About these data: all values are estimated by a machine-learned model of the named method and are neither calculated nor measured. Some random noise has been added.

For a complex of one vacancy and one C and two As on adjoining lattice sites in diamond cubic Si (Fd-3m) (remark: all defects neutral), the total binding energy at the ML-predicted HSE06 level of theory is 3.90 eV.
Estimated E<sub>b</sub> (neutral pair from neutral constituents, energy cost of separating the pair) for a substitutional nitrogen atom complexed with a substitutional ruthenium atom (N<sub>Ge</sub>–Ru<sub>Ge</sub>) in diamond-cubic germanium (ML-predicted HSE06): 1.4 eV.
Within the ML-predicted HSE06 approximation, the total association energy (energy released when the vacancy and all dopants come together, all species neutral) for a cluster of two Sb and one N substituted next to a vacancy in diamond-cubic germanium takes the value 4.8 eV.
For the vacancy-centred C2V cluster in diamond-cubic germanium (remark: all defects neutral), the total cluster binding energy at the ML-predicted HSE06 level of theory is about 0.3 eV.
The table lists the ML-predicted HSE06 interstitial binding energy (relative to the existing neutral cluster and a distant neutral interstitial, positive if bound) for an extra copper atom between lattice sites bound to the vacancy-centred In3V cluster in silicon (Si) as 1.8 eV.
ML-predicted HSE06 | the copper interstitial attached to the vacancy-dopant cluster AlV in diamond-cubic Ge (Fd-3m) (remark: all defects neutral) | interstitial-to-cluster binding energy | 2.6 eV
